## In0.25Ga0.75As0.625Sb0.375/In0.75Al0.1875Ga0.0625As on ZnTe(001)
ML-HSE06+SOC results
remark: this method failed a lab check
band offset CBM(In$_{0.75}$Al$_{0.1875}$Ga$_{0.0625}$As) − CBM(In$_{0.25}$Ga$_{0.75}$As$_{0.625}$Sb$_{0.375}$): -0.07 eV

## In$_{0.9375}$Ga$_{0.0625}$As$_{0.4375}$P$_{0.5625}$/Al$_{0.75}$Ga$_{0.25}$As$_{0.5}$Sb$_{0.5}$ interface, coherently strained to (001)-oriented InP
ML-HSE06+SOC results
remark: this method failed a lab check
band offset CBM(Al$_{0.75}$Ga$_{0.25}$As$_{0.5}$Sb$_{0.5}$) − CBM(In$_{0.9375}$Ga$_{0.0625}$As$_{0.4375}$P$_{0.5625}$): 0.90 eV